Estimates, from a fitted model

For each compound: ML-estimated cell parameter a [Angstrom]; ML-estimated formation enthalpy [eV/atom]; ML-estimated thermal conductivity [W m⁻¹ K⁻¹]; ML-estimated Debye temperature [K]
Ta₉Pt₁₂Cl₂₉O₂₀ (I4/m, #87) | 8.3 -1.39 2.7 190
NaLuSe₂ (R3̄m, #166) | 4.03 -1.87 3.0 240
Ga0.17CoNi0.83 (Pm-3m) | 2.93 -0.11 75 440
Y₅SiS₄ (I4/m, #87) | 8.0 -2.03 22 370
Li3DyP2O8 (P-3m1) | 7.1 -2.97 2.3 520
KTaHfO₆ (Fd3̄m, #227) | 9.1 -3.06 2.7 360
FeMnFGa (Fm3̄m, #225) | 5.07 -1.07 5.1 340
Sb0.3Sn0.7Au (P63/mmc) | 4.58 -0.13 30 150
TlHS (R3̄m, #166) | 5.30 -0.23 0.9 120
KHgS₆As₃ (P31c, #159) | 9.3 -0.39 0.66 180
Mn₀.₉₃Mg₀.₀₇TiO₃ (R3̄, #148) | 5.03 -2.87 3.9 570
YFeAsSe (P4/nmm, #129) | 3.97 -1.17 2.7 270
Ti₀.₈₉Nb₀.₁₁ (P6/mmm, #191) | 6.4 -0.05 14 360
CsMg4As3 (P4/mmm) | 4.41 -0.79 2.5 270
NaAg₂MoF₆ (Fm3̄m, #225) | 7.9 -2.13 0.8 230
Cs2NaScBr6 (Fm-3m) | 11.0 -2.08 0.63 160